KRuIn in Cmcm | ML-DFT (r2SCAN) | formation energy 0.07 eV per atom
Mg5Tl2Ga in #140 | ML-DFT (r2SCAN) | formation energy -0.05 eV per atom
Mo2AsP in #123 | ML-r2SCANh | formation energy -0.34 eV per atom
CaMgPd5As2 in #123 | ML-DFT (r2SCAN) | formation energy -0.70 eV per atom
CuAlSnSe4 in P21 | ML-DFT (r2SCAN) | formation energy -0.60 eV per atom
Mg2Sm3O10 in #12 | ML-r2SCAN+U | formation energy -2.67 eV per atom
Sc3Cr3SnN6 in #87 | ML-DFT (r2SCAN) | formation energy -1.17 eV per atom
Lu3Ir3Ga8 in #71 | ML-DFT (r2SCAN) | formation energy -0.70 eV per atom